Predictions of a model fitted to DFT for possibly hypothetical materials:

Calculations on the NbN(100)–SnSe monolayer interface with ML-r²SCAN+rVV10 with HSE06 band edges (remark: this method failed a lab check) yield an electron barrier of 0.3 eV.

Calculations on the Ru(0001)–GeS monolayer interface with ML-r²SCAN+rVV10 with HSE06 band edges (remark: this method failed a lab check) yield an electron barrier of 0.9 eV.

Calculations on the Pt(111)–MoTe₂ monolayer interface with ML-r²SCAN+rVV10 with HSE06 band edges (remark: this method failed a lab check) yield an electron barrier of 0.9 eV.

With ML-r²SCAN+rVV10 with HSE06 band edges, we obtain for the Ga(010)–SnSe monolayer interface (remark: this method failed a lab check) an electron barrier of 0.7 eV.

With ML-r²SCAN+rVV10 with HSE06 band edges, we obtain for monolayer MoS2 on Co(10-10) (remark: this method failed a lab check) an electron barrier of 0.7 eV.

With ML-r²SCAN+rVV10 with HSE06 band edges, we obtain for the VN(100)–HfS₂ monolayer interface (remark: this method failed a lab check) an electron barrier of 0.3 eV.

Calculations on the Pd(100)–Bi₂Se₃ monolayer interface with ML-r²SCAN+rVV10 with HSE06 band edges (remark: this method failed a lab check) yield an electron barrier of -0.5 eV.

With ML-r²SCAN+rVV10 with HSE06 band edges, we obtain for the VTe₂–HfSe₂ monolayer interface (remark: this method failed a lab check) an electron barrier of 0.3 eV.

Calculations on monolayer HfS2 on MoSi2(110) with ML-r²SCAN+rVV10 with HSE06 band edges (remark: this method failed a lab check) yield an electron barrier of 0.3 eV.

With ML-r²SCAN+rVV10 with HSE06 band edges, we obtain for the W(100)–SnSe monolayer interface (remark: this method failed a lab check) an electron barrier of 0.7 eV.

Calculations on monolayer PbI2 on Rh(110) with ML-r²SCAN+rVV10 with HSE06 band edges (remark: this method failed a lab check) yield an electron barrier of 0.9 eV.

Calculations on monolayer GaTe on Rh(100) with ML-r²SCAN+rVV10 with HSE06 band edges (remark: this method failed a lab check) yield an electron barrier of 0.9 eV.